# Approximate values from a learned model for possibly hypothetical materials

According to ML-r2SCAN+rVV10 with HSE06 band edges, Ba3V2O8(0001) [R-3m] covered by CaF2(111) [Fm-3m] has a valence-band offset (CaF2 minus Ba3V2O8) of -3.38 eV.

At the ML-r2SCAN+rVV10 with HSE06 band edges level, RbTbS2(0001) [R-3m] covered by MgTe2(110) [Pa-3], coincidence cell 2 (remark: 4f levels left out) shows a valence-band offset (MgTe2 minus RbTbS2) of -1.15 eV.

According to ML-r2SCAN+rVV10 with HSE06 band edges, PbSe(111) [Fm-3m] covered by InGaAs2(001) [P-4m2] [zincblende (100)] has a valence-band offset (InGaAs2 minus PbSe) of 0.19 eV.

At the ML-r2SCAN+rVV10 with HSE06 band edges level, Bi4Ge3O12(110) [I-43d] covered by YTaO4(11-1) [P2/c] shows a valence-band offset (YTaO4 minus Bi4Ge3O12) of -0.50 eV.

According to ML-r2SCAN+rVV10 with HSE06 band edges, Lu2Si2O7(110) [C2/m] covered by BaTiF6(01-12) [R-3m] has a valence-band offset (BaTiF6 minus Lu2Si2O7) of -2.59 eV.

According to ML-r2SCAN+rVV10 with HSE06 band edges, PbTe(110) [Fm-3m] covered by ScAuSn(100) [F-43m], coincidence cell 2 has a valence-band offset (ScAuSn minus PbTe) of 0.98 eV.

According to ML-r2SCAN+rVV10 with HSE06 band edges, Cu2ZnGeTe4(100) [I-4] covered by InAs(111)A [F-43m] has a valence-band offset (InAs minus Cu2ZnGeTe4) of -0.34 eV.

At the ML-r2SCAN+rVV10 with HSE06 band edges level, Li2PdO2(001) [Immm] covered by SrMg2As2(0001) [P-3m1] shows a valence-band offset (SrMg2As2 minus Li2PdO2) of 1.95 eV.

At the ML-r2SCAN+rVV10 with HSE06 band edges level, GdScO3(100) [Pnma] covered by MgTiO3(10-14) [R-3] (remark: 4f levels left out) shows a valence-band offset (MgTiO3 minus GdScO3) of -0.60 eV.

According to ML-r2SCAN+rVV10 with HSE06 band edges, CdTe(100) [F-43m] covered by Gd3NbO7(111) [Cmcm] (remark: 4f levels left out) has a valence-band offset (Gd3NbO7 minus CdTe) of -2.33 eV.

At the ML-r2SCAN+rVV10 with HSE06 band edges level, Pnma MgB4(001) on I4/mmm Ba2ZrS4(001) shows a valence-band offset (MgB4 minus Ba2ZrS4) of 2.29 eV.

At the ML-r2SCAN+rVV10 with HSE06 band edges level, Fm-3m KF(100) on R-3m CdCN2(01-12) shows a valence-band offset (KF minus CdCN2) of -3.21 eV.